# ML estimates for known or invented materials (not calculations)

1. Si4Rh4IBr3O24 (C2221): ML-r²SCAN hole effective mass mp* 7 m0
2. strontium lanthanum ruthenium oxide Sr2LaRuO6 (C2/m), 300 K: ML-r²SCAN lattice thermal conductivity κ_pure of isotopically pure material 2.2 W m⁻¹ K⁻¹
3. a-SiLaOxNy (Si:La = 93:7, O:N = 65:35): an ML model of a learned potential ρ_mass 2.9 g/cm3
4. Si3Ge–a-Hf0.9Sc0.1O1.95 interface: ML-r2SCAN with hybrid band edges (remark: a learned potential made the glass; this method failed a lab check) electron barrier height 1.8 eV
5. YSc0.25In0.75O3/LaScO3 on YSc0.25In0.75O3(001): an ML model of a dielectric-dependent hybrid + SOC (remark: this method failed a lab check) CBO (LaScO3 − YSc0.25In0.75O3) 0.7 eV
6. Zn0.875Mg0.125Se0.6875Te0.3125/AlP0.6875Sb0.3125 heterojunction grown on InP(110): ML-HSE06 + SOC (remark: this method failed a lab check) VBO (Zn0.875Mg0.125Se0.6875Te0.3125 − AlP0.6875Sb0.3125) -0.6 eV
7. RbLiBe2P2Se8 (P-1): ML-r2SCAN+rVV10 predicted band-gap energy 1.9 eV
8. a-Zn0.72Ba0.21W0.07O1.14: ML-r2SCAN with HSE06's shift (remark: a learned potential made the glass; this method failed a lab check) predicted optical band gap Eg from the Tauc plot 3.1 eV
9. RbLa2HBr7F (P2/m): ML-r2SCAN+rVV10 hole effective mass mp* 3.2 m0
10. strontium difluoride (SrF2) (I41/amd), vacancy-mediated F self-diffusion, ion charge: -1, path: the easiest: ML-HSE06 on a learned potential's paths activation barrier for hopping 0.2 eV
11. amorphous Si51Ba25Ti24 oxide: ML-r²SCAN (remark: a learned potential made the glass) static dielectric constant ε0 10
12. W2Se3S (P63/mmc), interstitial H: an ML model of the study of a defect (r2SCAN+rVV10, against HSE06's band edges) (remark: further charges may be stable) defect formation energy (DFE) with EF at the center of the band gap, under defect-favoring growth conditions 1.7 eV
13. Ru(0001) on Mo2N(100) (anti-anatase structure): ML-r2SCAN+rVV10 (remark: this method failed a lab check) work of separation W_sep 4.3 J m-2
14. a-Ag6S50Si44: ML-r2SCAN+rVV10 (remark: a learned potential made the glass) elastic modulus 37 GPa
15. Mg5AuAl4 (P4/mmm): ML-r²SCAN unscreened plasma frequency 8.4 eV
16. amorphous Bi40Ti38La22 oxide: ML-r²SCAN (remark: a learned potential made the glass) static dielectric constant ε0 27